Surrogate-model predictions for materials that may not exist:

Calculations on amorphous Ge61C25Al14 oxynitride with 31% N with ML-r2SCAN (remark: a learned potential made the glass) yield a static dielectric constant of 7.8.
Calculations on non-crystalline silicon boron oxynitride (B/(Si+B) = 0.11, N/(N+O) = 0.11) with ML-r2SCAN (remark: a learned potential made the glass) yield a static dielectric constant of 4.08.
Calculations on amorphous Si65Mo22Fe7B6 oxynitride with 16% N with ML-r2SCAN (remark: a learned potential made the glass) yield a static dielectric constant of 6.56.
Calculations on non-crystalline Ge0.55Ga0.34Hf0.11O1.83 with ML-r2SCAN (remark: a learned potential made the glass) yield a static dielectric constant of 9.4.
With ML-r2SCAN, we obtain for amorphous Al45Si38Zn17 oxide (remark: a learned potential made the glass) a static dielectric constant of 6.94.
With ML-r2SCAN, we obtain for non-crystalline Y0.78Ti0.22O1.61 (remark: a learned potential made the glass) a static dielectric constant of 20.2.
With ML-r2SCAN, we obtain for amorphous B44N27H29 at 3.210 g/cm³ (remark: a learned potential made the glass) a static dielectric constant of 8.9.
Calculations on non-crystalline P0.36N0.34H0.3 (2.855 g/cc) with ML-r2SCAN (remark: a learned potential made the glass) yield a static dielectric constant of 9.3.
With ML-r2SCAN, we obtain for non-crystalline Ta0.08B0.45H0.47 (2.025 g/cc) (remark: a learned potential made the glass) a static dielectric constant of 11.0.
With ML-r2SCAN, we obtain for amorphous Si67La24B9 oxide (remark: a learned potential made the glass) a static dielectric constant of 8.0.
With ML-r2SCAN, we obtain for non-crystalline Al0.78C0.07O0.07H0.08 (1.943 g/cc) (remark: a learned potential made the glass) a static dielectric constant of 13.3.
Calculations on non-crystalline Al0.94Ta0.06O1.56 with ML-r2SCAN (remark: a learned potential made the glass) yield a static dielectric constant of 9.2.
Calculations on non-crystalline Ta0.63N0.23H0.14 (2.219 g/cc) with ML-r2SCAN (remark: a learned potential made the glass) yield a static dielectric constant of 17.3.
Calculations on amorphous Al-Ti-Zr-O (cation ratio Al:Ti:Zr = 53:37:10) with ML-r2SCAN (remark: a learned potential made the glass) yield a static dielectric constant of 16.4.
With ML-r2SCAN, we obtain for non-crystalline silicon scandium oxynitride (Sc/(Si+Sc) = 0.27, N/(N+O) = 0.52) (remark: a learned potential made the glass) a static dielectric constant of 10.2.
Calculations on non-crystalline Si0.47Ba0.28Zn0.25O1.47 with ML-r2SCAN (remark: a learned potential made the glass) yield a static dielectric constant of 9.4.
Calculations on non-crystalline Si0.13As0.41Te0.46 with ML-r2SCAN (remark: a learned potential made the glass) yield a static dielectric constant of 17.0.
With ML-r2SCAN, we obtain for non-crystalline Mg0.56Hf0.34La0.1O1.39 (remark: a learned potential made the glass) a static dielectric constant of 15.8.
Calculations on non-crystalline Sb0.29Te0.29Se0.21S0.21 with ML-r2SCAN (remark: a learned potential made the glass) yield a static dielectric constant of 31.5.
Calculations on non-crystalline hafnium yttrium oxynitride (Y/(Hf+Y) = 0.09, N/(N+O) = 0.5) with ML-r2SCAN (remark: a learned potential made the glass) yield a static dielectric constant of 24.6.
With ML-r2SCAN, we obtain for non-crystalline Si0.37Sr0.36B0.27O1.505 (remark: a learned potential made the glass) a static dielectric constant of 7.6.
Calculations on amorphous Ga27Ge6Se67 with ML-r2SCAN (remark: a learned potential made the glass) yield a static dielectric constant of 10.9.
With ML-r2SCAN, we obtain for non-crystalline Ta0.41Si0.35Ga0.24O2.085 (remark: a learned potential made the glass) a static dielectric constant of 9.1.
Calculations on amorphous Sb57Ga43 oxide with ML-r2SCAN (remark: a learned potential made the glass) yield a static dielectric constant of 13.4.
Calculations on amorphous Hf41Nb31Pd21Y7 oxide with ML-r2SCAN (remark: a learned potential made the glass) yield a static dielectric constant of 19.7.
Calculations on non-crystalline zirconium strontium lanthanum oxynitride (Sr/(Zr+Sr+La) = 0.23, La/(Zr+Sr+La) = 0.12, N/(N+O) = 0.43) with ML-r2SCAN (remark: a learned potential made the glass) yield a static dielectric constant of 22.9.
With ML-r2SCAN, we obtain for amorphous In72W22Ga6 oxide (remark: a learned potential made the glass) a static dielectric constant of 16.2.
With ML-r2SCAN, we obtain for non-crystalline lanthanum aluminum oxynitride (Al/(La+Al) = 0.43, N/(N+O) = 0.21) (remark: a learned potential made the glass) a static dielectric constant of 20.2.
Calculations on amorphous Ge28Te27Se45 with ML-r2SCAN (remark: a learned potential made the glass) yield a static dielectric constant of 12.6.
Calculations on non-crystalline Ta0.67Bi0.23Ti0.1O2.22 with ML-r2SCAN (remark: a learned potential made the glass) yield a static dielectric constant of 22.6.
With ML-r2SCAN, we obtain for non-crystalline Y0.08P0.05Se0.83S0.04 (remark: a learned potential made the glass) a static dielectric constant of 10.1.
With ML-r2SCAN, we obtain for non-crystalline Sn0.48In0.27W0.25O2.115 (remark: a learned potential made the glass) a static dielectric constant of 14.6.